All values below are estimates from a machine-learned model of what the named method would give, not calculations or measurements. Some random noise has been added.

The predicted separation energy per unit area (after relaxation, impurity kept on the side that minimizes the energy) for the interface between Mo(110) and Sr-ended orthorhombic perovskite-type SrHfO3(101) containing F at 0.67 monolayer coverage (remark: not checked against measurements), using ML-r2SCAN, is 0.7 J/m².
In the ML-r2SCAN description of Cu(001) on YOF(0001) (rhombohedral oxyfluoride structure) with 10.7 atoms/nm² of S between them (remark: not checked against measurements), the work of separation (relaxed separated slabs minus the joined interface, per unit area, with the impurity on its preferred side) is 0.06 J/m².
The ML-r2SCAN+rVV10 value of the film-substrate work of separation (including relaxation, with the impurity remaining on the surface where it is more stable) for the Pb(111)/NaCl(110) (rock salt structure) boundary decorated with 1.10 ML of S (remark: this method failed a lab check: a work of adhesion's change between two substrates) is 0.3 J/m2.
Density functional theory with ML-r2SCAN puts the relaxed work of separation (cost per unit area of detaching the film, with the impurity on the more favourable face) for an interface holding H at 0.42 monolayer coverage between CuAu(101) and rock salt-type TaN(110) (remark: not checked against measurements) at 0.9 J/m2.
With ML-r2SCAN, the work of separation for Cu(111) bonded to Hf-ended aluminium diboride-type HfB2(0001) with a sheet density of 1.0e15 F atoms per cm² in between (remark: not checked against measurements) is 0.1 J/m².
With the ML-r2SCAN functional, the work of separation (relaxed, with the impurity staying on whichever surface gives the lower energy) for an interface holding 1.4e15 atoms/cm² of Cr between Au(111) and CuAl2-type Ta2Si(112) (remark: not checked against measurements) works out to about 3.0 J/m2.
What does ML-r2SCAN give for the work of separation (relaxed separated slabs minus the joined interface, per unit area, with the impurity on its preferred side) of the Y(0001)/polar orthorhombic hafnia-type HfO2(210) boundary decorated with an amount of Zr equivalent to 0.30 ML (remark: not checked against measurements)? 2.5 J/m2.
For the interface between Sn(100) and W5Si3-type Mo5Si3(101) containing H at 2.9 atoms per nm² (remark: not checked against measurements), the work of separation after relaxation at the ML-r2SCAN level of theory is 1.5 J/m2.
With exchange and correlation described by ML-r2SCAN, the interfacial work of separation for a layer of Ni(001) on a substrate of fluorite-type CaF2(111) with O at an areal density of 7.9 nm^-2 sandwiched between them (remark: not checked against measurements) is about 0.3 J/m².
For the interfacial work of separation for Ag(001) deposited over F impurities at 7.9e14 cm⁻² on HfO2(210) (polar orthorhombic hafnia structure) (remark: not checked against measurements), the ML-r2SCAN value is 1.37 J/m2.
Modelling tugarinovite-type MoO2(-101) covered first with 6.8 Cl atoms per square nanometre and then with Pd(001) (remark: not checked against measurements) with ML-r2SCAN, one finds that the interfacial work of separation (both surfaces relaxed, impurity retained by the one that binds it more strongly) is 0.0 J/m2.
In this work, the relaxed separation work (lower of the values for leaving the impurity on the film or on the substrate) for Ce(111)/C54-type TiSi2(111) with a sheet density of 3.7e14 Mg atoms per cm² between film and substrate (remark: this method has passed no lab check, and failed one on pairs that react) at the ML-r2SCAN+rVV10 level is about 2.7 J/m2.
Based on ML-r2SCAN, the work of separation (relaxed, with the impurity staying on whichever surface gives the lower energy) for the NiAl(110)/ζ-Fe2N-type Mo2C(111) boundary decorated with 6.1 atoms of F per square nanometre (remark: not checked against measurements) is estimated at 0.82 J/m².
